At 300 K, HfCoW has an ML-estimated tensile modulus of 300 GPa.
At 300 K, Zr2Nb3Si4C2 has an ML-estimated tensile modulus of 250 GPa.
At 300 K, HfCr2MoW3 has an ML-estimated tensile modulus of 210 GPa.